| Crystal | Method | Remark | Young's modulus of elasticity [GPa] |
|---|---|---|---|
| amorphous B62Si32P6 oxide | ML-r²SCAN+rVV10 | a learned potential made the glass | 35.0 |